Output of a DFT surrogate

[ML-r2SCAN+rVV10 with HSE06 band edges] In1 P1 (F-43m), C at the P position (C_P) (remark: further charges may be stable): trap level E_t − E_v (0/-) = 0.05 eV
[ML-r2SCAN+rVV10 with HSE06 band edges] S4 Sn3 Sr1 (Pm), N at the S position (N_S) (remark: further charges may be stable): trap level E_t − E_v (0/-) = 0.00 eV